| formula | space group | system | functional | E_f (unrelaxed) [eV] |
|---|---|---|---|---|
| hexagonal Ti₅Zn₂As₄Pt₂O₈ | #187 | neutral titanium monovacancy, Ti-rich conditions | ML-DFT-r2SCAN | 7.0 |
| LaCuTe | P4/m | neutral La vacancy, La-rich | ML-DFT-r2SCAN | 3.16 |
| orthorhombic Rb₂BeH₄ | #62 | neutral rubidium monovacancy, Rb-rich conditions | ML-DFT-r2SCAN | 4.29 |
| TaAl2CrGa2 | Fd-3m | neutral Al vacancy, Al-rich | ML-DFT-r2SCAN | 1.85 |
| PrZnTi(PO4)3 | R3c | neutral Ti vacancy, Ti-rich | ML-DFT-r2SCAN | 18.8 |
| monoclinic La₃Mg₂Sb₆ | #12 | neutral magnesium monovacancy, Mg-rich conditions | ML-DFT-r2SCAN | 1.99 |
| orthorhombic Sc₂RhB₆ | #55 | neutral scandium monovacancy, Sc-rich conditions | ML-DFT-r2SCAN | 4.59 |
| Lu2RuO6 | C2/c | neutral Lu vacancy, Lu-rich | ML-DFT-r2SCAN | 14.1 |
| tetragonal MgPd₉Cu₂ | #123 | neutral palladium monovacancy, Pd-rich conditions | ML-DFT-r2SCAN | 1.16 |
| CaIrO3 | Pnma | neutral Ir vacancy, Ir-rich | ML-DFT-r2SCAN | 4.13 |
| tetragonal AgMg₂AlS₄ | #121 | neutral magnesium monovacancy, Mg-rich conditions | ML-r²SCAN+rVV10 | 6.3 |
| orthorhombic La₂Zn₂S₅ | #55 | neutral zinc monovacancy, Zn-rich conditions | ML-DFT-r2SCAN | 3.06 |